Estimated by a model fitted to DFT

ML-estimated HSE06 run on β-gallium oxide (C2/m, monoclinic), Ca substitutional on Ga adjacent to a Si substitutional on O (remark: shallow levels aren't counted) finished: (0/-) thermodynamic transition level above the valence band edge = 3.26 eV
ML-r2SCAN run on corundum alumina (R-3c, rhombohedral), diffusion of the P_O-V_O complex, q = +1 finished: migration barrier = 2.76 eV
estimated HSE06 run on 4H-SiC (P63mc), vanadium (V, which isn't a vacancy) on Si's site next to interstitial Na finished: association energy (isolated defects minus complex) for vanadium_Si^0 + Na_i^+ → (vanadium_Si-Na_i)^+ = 0.39 eV
ML-predicted HSE06 run on monoclinic HfO2 (P21/c), W on Hf's site next to interstitial Cu finished: association energy (isolated defects minus complex) for W_Hf^0 + Cu_i^+ → (W_Hf-Cu_i)^+ = 0.39 eV
ML-predicted HSE06 run on wurtzite GaN (P63mc), Ta on Ga's site next to interstitial Ga (remark: shallow levels aren't counted) finished: (2+/+) thermodynamic transition level above the valence band edge = 2.12 eV
ML-estimated HSE06 run on monoclinic ZrO2 (P21/c), Na on Zr's site next to interstitial F finished: association energy (isolated defects minus complex) for Na_Zr^- + F_i^0 → (Na_Zr-F_i)^- = 1.48 eV
estimated HSE06 run on α-quartz SiO2 (P3221), Ga on O's site next to Zr on Si's site finished: association energy (isolated defects minus complex) for Fermi energy at mid-gap = 0.8 eV
surrogate HSE06 run on diamond cubic Si (Fd-3m), C on Si's site next to interstitial Mn finished: association energy (isolated defects minus complex) for neutral pair from neutral constituents = 0.19 eV